Neural-network predictions for possibly hypothetical materials (not first-principles results).

| crystal | space group | functional | highest plasma frequency [eV] |
|---|---|---|---|
| Cr6 Pt1 Si5 | P-1 | ML-DFT-r2SCAN | 1.76 |
| Zr3Pt2Ni | P4/mmm | ML-DFT-r2SCAN | 5.87 |
| Al12 Ni4 Rh9 Si1 Ta1 | Cm | ML-DFT-r2SCAN | 3.77 |
| Ba2 Ge3 Pt4 Rh1 | P-6m2 | ML-DFT-r2SCAN | 4.46 |
| As3 P1 Sn4 | C2/m | ML-r2SCAN+rVV10 | 8.36 |
| C4 La1 Sr2 W1 | Pmn21 | ML-DFT-r2SCAN | 2.15 |
| Hf4 In3 Mg3 N6 Zr8 | P-6m2 | ML-DFT-r2SCAN | 3.26 |
| Al1 B1 C2 Mo2 Ta2 | Cmcm | ML-DFT-r2SCAN | 4.26 |
| Ir2 La24 Rh4 Sr3 | C2/m | ML-DFT-r2SCAN | 1.76 |
| Al1 Au2 N2 | C2/m | ML-DFT-r2SCAN | 4.85 |
| Ca4 Ga3 N2 Rh4 Si5 Zn1 | P-6m2 | ML-DFT-r2SCAN | 4.59 |
| La6 S2 Se3 Si1 | C2/m | ML-r2SCAN+rVV10 | 3.84 |
| Mo3 Np1 Pu1 Si4 | R3 | ML-DFT-r2SCAN | 1.57 |
| Co2 Ga3 | C2/c | ML-DFT-r2SCAN | 2.36 |
| Ba1 Ge2 Y4 | P42/mnm | ML-DFT-r2SCAN | 1.68 |
| Ba3 F9 Ir2 | Immm | ML-DFT-r2SCAN | 2.05 |
| As3 N2 Sr7 | Cmmm | ML-r2SCAN+rVV10 | 1.98 |
| Ga3 Mo2 | P4/m | ML-DFT-r2SCAN | 3.58 |
| Ca2 Cr2 N3 | C2/m | ML-DFT-r2SCAN | 2.51 |
| La2AlPd3Bi4 | P-4m2 | ML-r2SCAN+rVV10 | 3.77 |
| Cu1 Te10 Ti5 | Cm | ML-DFT-r2SCAN | 2.31 |
| La8 P4 Se4 Sn2 Te3 | Cm | ML-r2SCAN+rVV10 | 2.26 |
| Al12 In4 La9 Sn8 | Cmmm | ML-DFT-r2SCAN | 3.11 |
| alpha-ThSi2-type calcium disilicide | - | ML-DFT-r2SCAN | 4.38 |
| Ga1 N2 Sc4 Y1 | P-6m2 | ML-DFT-r2SCAN | 3.85 |
| LaAg2Al3 | P6/mmm | ML-DFT-r2SCAN | 4.75 |
| As1 Bi2 In1 Ti3 | Pmm2 | ML-DFT-r2SCAN | 2.38 |
| Sb3 Sr1 Zn3 | R-3 | ML-r2SCAN+rVV10 | 2.93 |
| Eu1 Rh3 Si7 | R-3c | ML-DFT-r2SCAN | 1.78 |
| Nd1 Rh2 Si2 | I4/mmm | ML-DFT-r2SCAN | 5.21 |
| SrCuAu2Ga | I-4m2 | ML-DFT-r2SCAN | 6.05 |
| Hf1 Mg2 Rh4 Ta1 | P4/mmm | ML-DFT-r2SCAN | 4.25 |